Surrogate-model predictions

Task: estimate the ML-estimated HSE06 hybrid DFT result for Br migration by the interstitial mechanism in GaSb [F-43m] (zinc-blende, charge -1).
Answer: migration barrier 0.95 eV